Surrogate-model predictions

## Ti₅Si₃(101̄0) on a MgWO₄(110) substrate
estimated r2SCAN+rVV10 results
remark: this method failed a lab check: work of separation
work of separation: 2.84 J m⁻²

## Os(101̄1) on a TaB₂(101̄1) substrate
estimated r2SCAN+rVV10 results
work of separation: 4.64 J m⁻²

## Ag(001)/W₅Si₃(101) interface
estimated r2SCAN+rVV10 results
remark: this method has passed no lab check, and failed one on pairs that react
work of separation: 2.5 J m⁻²

## NbAs(001) on a ZnTe(110) substrate
estimated r2SCAN+rVV10 results
remark: this method failed a lab check: work of separation
work of separation: 2.09 J m⁻²

## LuS(100) on a SiC(100) (F4̄3m) substrate
estimated r2SCAN+rVV10 results
remark: this method failed a lab check: work of separation
work of separation: 3.57 J m⁻²

## As(0001) on a Ru₇B₃(0001) substrate
estimated r2SCAN+rVV10 results
work of separation: 2.66 J m⁻²

## Ga(001) on a LaMg₃(100) substrate
estimated r2SCAN+rVV10 results
work of separation: 2.14 J m⁻²

## PtAl(110) on a GaAs(110) substrate
estimated r2SCAN+rVV10 results
remark: this method failed a lab check: work of separation
work of separation: 1.76 J m⁻²

## Ti₂InN(0001) on a Ta₂Ni(211) substrate
estimated r2SCAN+rVV10 results
work of separation: 5.08 J m⁻²

## TiSi(210) on a Sr₂Ge(100) substrate
estimated r2SCAN+rVV10 results
remark: this method failed a lab check: work of separation
work of separation: 1.14 J m⁻²

## P4/nmm NaMgAs(101) on P-62m SrP(10-10)
estimated r2SCAN+rVV10 results
work of separation: 0.89 J m⁻²

## LaMg(111) on a SiO₂(100) (I4̄2d) substrate
estimated r2SCAN+rVV10 results
remark: this method failed a lab check: work of separation
work of separation: 2.8 J m⁻²

## Fe(110)/Bi₂O₃(1̄01) interface
estimated r2SCAN+rVV10 results
remark: this method failed a lab check: a work of adhesion's change between two substrates
work of separation: 1.72 J m⁻²

## Pt₆Si₅(001) on an AuSn(101̄1) substrate
estimated r2SCAN+rVV10 results
work of separation: 2.14 J m⁻²

## PtGe₂(101) on a HfSe₃(001) substrate
estimated r2SCAN+rVV10 results
remark: this method failed a lab check: work of separation
work of separation: 0.62 J m⁻²

## K₂Se₃(110) on a NiF₂(100) substrate
estimated r2SCAN+rVV10 results
work of separation: 0.46 J m⁻²

## CuRhO₂(101̄4) on a RbErO₂(0001) substrate
estimated r2SCAN+rVV10 results
work of separation: 0.76 J m⁻²

## Nb₆C₅(111̄) on a Na₂PtO₂(011) substrate
estimated r2SCAN+rVV10 results
remark: this method failed a lab check: work of separation
work of separation: 2.37 J m⁻²

## Pm-3m ScPd3(111) on Pm-3m PaIr3(111)
estimated r2SCAN+rVV10 results
work of separation: 4.53 J m⁻²

## Ti₃AlN(100) on a TiS₂(0001) substrate
estimated r2SCAN+rVV10 results
remark: this method failed a lab check: work of separation
work of separation: 2.13 J m⁻²

## LaRh₂(111) on a Li₂Te(110) substrate
estimated r2SCAN+rVV10 results
remark: this method failed a lab check: work of separation
work of separation: 0.96 J m⁻²

## Os(101̄0) on a SrSn₂As₂(0001) substrate
estimated r2SCAN+rVV10 results
work of separation: 1.98 J m⁻²

## Fm-3m Al(110) on Im-3m Mo(111)
estimated r2SCAN+rVV10 results
work of separation: 4.55 J m⁻²

## Ga(100) on a Ta₅N₆(0001) substrate
estimated r2SCAN+rVV10 results
work of separation: 2.32 J m⁻²

## Sr(001) on N-ended Ta2N(0001) (ε-Fe2N structure)
estimated r2SCAN+rVV10 results
remark: this method has passed no lab check, and failed one on pairs that react
work of separation: 1.84 J m⁻²

## Cu(111) on a Na₃P(0001) substrate
estimated r2SCAN+rVV10 results
remark: this method failed a lab check: work of separation
work of separation: 1.02 J m⁻²

## LuS(100) on a Na₂Se(110) substrate
estimated r2SCAN+rVV10 results
remark: this method failed a lab check: work of separation
work of separation: 0.47 J m⁻²

## β-Co(100) on a MgB₂(101̄0) substrate
estimated r2SCAN+rVV10 results
work of separation: 5.4 J m⁻²

## Zn(0001)/tetragonal zirconia-structured HfO₂(001) interface
estimated r2SCAN+rVV10 results
remark: this method failed a lab check: a work of adhesion's change between two substrates
work of separation: 0.45 J m⁻²

## Immm V3B4(001) on P-3m1 HfS2(0001)
estimated r2SCAN+rVV10 results
remark: this method failed a lab check: work of separation
work of separation: 1.82 J m⁻²

## GaAs(111)B on a GaP(111)A substrate
estimated r2SCAN+rVV10 results
work of separation: 2.57 J m⁻²

## Nb₃Ge(100) on a LuNbO₄(010) substrate
estimated r2SCAN+rVV10 results
remark: this method failed a lab check: work of separation
work of separation: 1.67 J m⁻²